Estimates, from a fitted model

# ML-estimated fundamental band gap [eV]; ML-estimated average atomic volume [Å³]; ML-estimated Debye temperature [K]; ML-estimated heat of formation [eV/atom]; ML-estimated melting point T_m [kelvins]
LiMgP0.11V0.89O4 = 3.45 10.9 610 -2.69 1400
AgAl0.99Ga0.01Te2 = 2.20 30 190 -0.43 1100
K1.85Rb0.15VAgS4 = 1.83 26 200 -1.01 970
BSF = 4.76 17.9 220 -1.57 430
RbY9(Cd2Se9)2 = 1.99 28 200 -1.75 1600
La2MgS4 = 2.87 23 290 -2.24 1700
Hf0.04Cr0.96Br2 = 2.69 27 160 -1.03 1100
Na2SrSiS4 = 4.33 23 300 -1.56 1400
Tl3AsI6 = 1.78 39 100 -0.44 570
Tl2Ru2O7 = 0.41 12.0 380 -1.03 1400
Zn13Si6Ge8As19.8Sb2.2 = 1.21 22 320 -0.21 1100
RbInW1.8Te1.2O8 = 3.28 18.6 210 -1.91 1100
Pd2SbSe2I3 = 1.23 29 140 -0.32 770
Rb2Sb = 0.62 43 130 -0.53 920
ZnW0.78Mo0.22O4 (P2/c) = 3.38 11.1 380 -2.09 1500
ErTl2InTe5 = 0.78 33 140 -0.68 1000
CsRbSnBr4Cl2 = 3.13 34 120 -1.54 730
CsTaO3 = 3.86 17.4 260 -2.87 1700
Ba2EuP2 = 0.95 33 210 -1.31 1600
CaRbCl3 = 7.86 30 230 -2.62 1000
Na0.07K0.93AsSe2 = 1.87 30 160 -0.66 720
Bi3FO4 = 2.95 16.5 210 -1.48 1100
LiC2Cl1.99P0.01 = 2.94 18.0 230 -0.66 610
Ba4B2SO10 = 4.62 15.6 300 -2.89 1700